compound & method & remark & valence band discontinuity ΔEv (positive if higher in the first layer) [eV] \\
\hline
AgTa0.5Nb0.5O3/K0.5Ag0.5TaO3 on SrSnO3(001) & an ML model of a dielectric-dependent hybrid+SOC & this method failed a lab check & 0.5 \\
KTaO₃/La₀.₅Bi₀.₅Ga₀.₂₅Sc₀.₇₅O₃, coherently strained to (001)-oriented LaInO₃ & an ML model of a dielectric-dependent hybrid+SOC & this method failed a lab check & -0.6 \\
β-Al₁.₂₅In₀.₂₅Ga₀.₅O₃/β-Al₀.₇₅Ga₁.₂₅O₃, coherently strained to (001)-oriented β-Al₁.₅In₀.₅O₃ & an ML model of a dielectric-dependent hybrid+SOC & this method failed a lab check & -0.2 \\
β-Al₀.₅In₀.₂₅Ga₁.₂₅O₃/β-Al₁.₅Ga₀.₅O₃, coherently strained to (−201)-oriented β-Al₀.₂₅Ga₁.₇₅O₃ & an ML model of a dielectric-dependent hybrid+SOC & this method failed a lab check & 0.5 \\
β-Al0.25In0.25Ga1.5O3/β-AlGaO3 on β-AlGaO3(−201) & an ML model of a dielectric-dependent hybrid+SOC & this method failed a lab check & 0.4 \\
Ca₀.₅Pb₀.₅ZrO₃/Ba₀.₅Sr₀.₅Zr₀.₇₅Hf₀.₂₅O₃, coherently strained to (001)-oriented SrZr₀.₅Hf₀.₅O₃ & an ML model of a dielectric-dependent hybrid+SOC & this method failed a lab check & 1.4 \\
Ba₀.₅Pb₀.₅HfO₃/Ba₀.₅Pb₀.₅ZrO₃, coherently strained to (001)-oriented PbSnO₃ & an ML model of a dielectric-dependent hybrid+SOC & this method failed a lab check & -0.1 \\
β-Al0.75Ga1.25O3/β-Al1.5Ga0.5O3 on β-Al0.25Ga1.75O3(010) & an ML model of a dielectric-dependent hybrid+SOC & this method failed a lab check & 0.2 \\
CaZr0.5Hf0.5O3/SrTiO3 on CaSnO3(001) & an ML model of a dielectric-dependent hybrid+SOC & this method failed a lab check & -0.7 \\
β-Al₀.₇₅Ga₁.₂₅O₃/β-Al₁.₂₅In₀.₅Ga₀.₂₅O₃, coherently strained to (010)-oriented β-Al₀.₇₅In₀.₂₅GaO₃ & an ML model of a dielectric-dependent hybrid+SOC & this method failed a lab check & 0.2 \\
PbTiO₃/KNbO₃, coherently strained to (001)-oriented SrSnO₃ & an ML model of a dielectric-dependent hybrid+SOC & this method failed a lab check & 0.9 \\
β-Al₁.₂₅In₀.₅Ga₀.₂₅O₃/β-Al₀.₇₅Ga₁.₂₅O₃, coherently strained to (010)-oriented β-AlGaO₃ & an ML model of a dielectric-dependent hybrid+SOC & this method failed a lab check & -0.1 \\
SrZrO₃/NaTaO₃, coherently strained to (001)-oriented KTaO₃ & an ML model of a dielectric-dependent hybrid+SOC & this method failed a lab check & -0.3 \\
β-Ga2O3/β-AlGaO3 on β-Ga2O3(−201) & an ML model of a dielectric-dependent hybrid+SOC & this method failed a lab check & 0.2 \\
La0.5Y0.5Al0.5In0.5O3/KTaO3 on BaSnO3(001) & an ML model of a dielectric-dependent hybrid+SOC & this method failed a lab check & -0.2 \\
β-Al₀.₅In₀.₂₅Ga₁.₂₅O₃/β-Al₁.₂₅In₀.₅Ga₀.₂₅O₃, coherently strained to (010)-oriented β-Al₀.₇₅Ga₁.₂₅O₃ & an ML model of a dielectric-dependent hybrid+SOC & this method failed a lab check & 0.2 \\
BaTiO3/SrHfO3 on PrScO3(001) & an ML model of a dielectric-dependent hybrid+SOC & this method failed a lab check & 0.9 \\
LaLu₀.₇₅Y₀.₂₅O₃/Ba₀.₅Pb₀.₅HfO₃, coherently strained to (001)-oriented BaSnO₃ & an ML model of a dielectric-dependent hybrid+SOC & this method failed a lab check & 0.0 \\
β-Al0.75In0.25GaO3/β-Al0.5Ga1.5O3 on β-Al0.5Ga1.5O3(001) & an ML model of a dielectric-dependent hybrid+SOC & this method failed a lab check & 0.0 \\
Sr₀.₅Pb₀.₅Hf₀.₂₅Ge₀.₇₅O₃/YAl₀.₇₅In₀.₂₅O₃, coherently strained to (001)-oriented Sr₀.₅Pb₀.₅Hf₀.₂₅Ge₀.₇₅O₃ & an ML model of a dielectric-dependent hybrid+SOC & this method failed a lab check & 0.9 \\
BaTiO₃/SrZr₀.₂₅Sn₀.₇₅O₃, coherently strained to (001)-oriented CaZrO₃ & an ML model of a dielectric-dependent hybrid+SOC & this method failed a lab check & 1.0 \\
Sr₀.₅Pb₀.₅SnO₃/La₀.₅Bi₀.₅InO₃, coherently strained to (001)-oriented Sr₀.₅Pb₀.₅Zr₀.₂₅Hf₀.₇₅O₃ & an ML model of a dielectric-dependent hybrid+SOC & this method failed a lab check & -0.3 \\
β-Al0.25Ga1.75O3/β-Al0.75In0.5Ga0.75O3 on β-Al0.25Ga1.75O3(−201) & an ML model of a dielectric-dependent hybrid+SOC & this method failed a lab check & -0.3 \\
LaAl0.75Sc0.25O3/Ba0.5Pb0.5TiO3 on Ba0.5Pb0.5TiO3(001) & an ML model of a dielectric-dependent hybrid+SOC & this method failed a lab check & -0.9 \\